At the ML model of the study of adsorption in HSE06+D4 (starting from r2SCAN's structures) level, Rh7PtAg2Zn8Ba4 (0001) [P3] shows a CO adsorption energy (HSE06+D4) of -2.2 eV.
At the ML-r2SCAN meta-GGA level, amorphous SiO2/HfO2 with an oxide layer of 75% Ti and 25% Ac (remark: a learned potential made the glass; this method failed a lab check; the HfO2 is largely crystalline) shows a shift in threshold voltage of -0.24 V.
According to ML-r2SCAN+rVV10, C11H15N3OS (0 0 1) [P-1] (from the bulk band edges) has a VBM depth below vacuum of 5.3 eV.
According to ML-r2SCAN meta-GGA, Sr3ZnO4 (2 0 1) [Cmmm] has a surface formation energy of 0.5 J/m^2.
According to ML-r2SCAN meta-GGA, Al3Hg3Th2 (1 1 1) [Pmmm] has a work function of 3.7 eV.
At the ML-r2SCAN+rVV10 with HSE06 band edges level, a Nb(110) contact to 1L PtS2 (remark: this method failed a lab check) shows an E_c − E_F at the interface of 1.9 eV.
According to ML-r2SCAN meta-GGA, Al6Ag6La [Immm] has a free-carrier plasma frequency of 4.6 eV.
At the ML-r2SCAN+rVV10 with HSE06 band edges level, P63/m Nb3Se4(10-10) on Pnma LaYO3(100) (remark: this method failed a lab check) shows an E_c − E_F at the interface of 2.6 eV.
At the ML-HSE06 + spin-orbit coupling level, InAs0.8125P0.1875/InAs on InAs0.8125P0.1875(001) (remark: this method failed a lab check) shows a conduction band lineup (second layer measured from the first layer) of -0.1 eV.
According to ML-r2SCAN+rVV10, Pb2SnSe4 [Cc] has a shear modulus of elasticity of 13 GPa.
At the ML-HSE06 hybrid DFT level, SrB2TeO6 [R-3] shows a predicted bandgap of 4.1 eV.
According to ML-r2SCAN+rVV10, amorphous Zr45Si55 at 2.598 g/cm³ (remark: a learned potential made the glass) has a formation energy per atom of -0.4 eV atom⁻¹.
At the ML-r2SCAN meta-GGA level, C2H3InO5 [I-42d] (at 300 K) shows an isotopically pure lattice thermal conductivity of 1.5 W/(m K).
According to ML-r2SCAN+rVV10, Al30La4.6Nb3.8O61.5 glass (remark: a learned potential made the glass) has a formation energy per atom of -3.3 eV atom⁻¹.
According to ML-r2SCAN meta-GGA, HfZrCu6O10 [C2] has a shear modulus of elasticity of 56 GPa.
At the ML model of a dielectric-dependent hybrid + spin-orbit coupling level, a β-Al1.25In0.5Ga0.25O3/β-Ga2O3 heterostructure (substrate: β-Al0.25Ga1.75O3(−201)) (remark: this method failed a lab check) shows a valence band lineup (first layer measured from the second layer) of 0.1 eV.
According to ML-r2SCAN+rVV10, amorphous Si84Mg16 oxynitride with 56% N (remark: a learned potential made the glass) has a mass density of 2.8 g/cc.
According to ML-r2SCAN meta-GGA, Ag5Cr2 (1 0 0) [C2/m] has a work function of 4.2 eV.
According to ML-r2SCAN+rVV10, CdMg2Te3 (1 0 0) [P42/mmc] has a surface formation energy of 0.4 J/m^2.
At the ML-r2SCAN+rVV10 level, Pm-3m TmMg(110) with a R-3c Ba3W2O9(01-12) overlayer (remark: this method failed a lab check) shows a work of separation (WoS) of 1.7 J/m^2.
According to ML-r2SCAN meta-GGA, TaZr3Ca23CsO32 (1 1 3) [Fmm2] has a VBM depth below vacuum of 4.1 eV.
According to ML-r2SCAN meta-GGA, Na2Ge2O3 [I213] (at 300 K) has an isotopically pure lattice thermal conductivity of 2.0 W/(m K).
According to ML-r2SCAN meta-GGA, K2YF5 [Amm2] (remark: without LO-TO splitting) has a maximum zone-center phonon frequency (no LO-TO splitting) of 435 1/cm.
According to ML-r2SCAN meta-GGA, the crystalline V3MoN4/a-ZrO2 interface (remark: a learned potential made the glass; this method failed a lab check) has an eWF of 3.8 eV.